Rough figures, taken from calculations and perturbed at random

Within approximate HSE06, a pair made of substitutional C on the O site and substitutional Ga on the Zr site in monoclinic ZrO$_2$ is found to have a transition level above valence band (+2/+1) of 3.12 eV.